# Output of a DFT surrogate for possibly hypothetical materials (not calculations)

We ran ML-r²SCAN+U and HSE06 on Ag2 Cl18 Mn1 Sb6 [Cmmm, no. 65] and found that its static dielectric constant is 21.9.
When gallium orthoniobate [C2/c, no. 15] is calculated with ML-HSE06, the static dielectric constant is 20.7.
When stillwellite-(Ce) (CeSiBO5) is calculated with ML-r²SCAN+U and HSE06, the static dielectric constant is 11.1.
We ran ML-r²SCAN and r²SCAN+rVV10 on Ba1 Ge1 Ru2 S4 [I222, no. 23] and found that its static dielectric constant is 17.6.